# Estimates from a network trained on simulations for real and hypothetical materials

ML-r²SCAN run on Ge-In-Te-Se glass (21 at.% In, 15 at.% Te and 8 at.% Se, balance Ge) (remark: a learned potential made the glass) finished: ε(0) = 28.1
ML-r²SCAN run on tetragonal TiV₂Sn (P4₂/mmc) finished: predicted energy gap = 0.00 eV
ML-r²SCAN+rVV10 run on P63/mmc C(0001) on Pm-3m HoTl(110) (remark: this method failed a lab check) finished: interfacial work of separation = 0.61 J/m^2
ML-r²SCAN run on orthorhombic LaTaPt₂Sn₂ (Pmn2₁) finished: shear modulus = 53 GPa
ML-r²SCAN run on tetragonal Ni₅CdP (P4/mmm), (0 0 1) slab finished: r2SCAN-calculated oxygen adsorption energy ΔE_O = -0.21 eV
ML-r²SCAN run on Y2AsBr2 (R-3m) finished: shear modulus = 13.7 GPa
ML-r²SCAN+rVV10 run on Si₂₉.₆Ca₁₂.₁O₃₂.₇N₂₅.₇ glass (remark: a learned potential made the glass) finished: ΔE_form = -2.24 eV/atom
ML-r²SCAN run on rhombohedral Nb₃RePt (R3̄m), (112̄3) slab finished: work function φ = 4.17 eV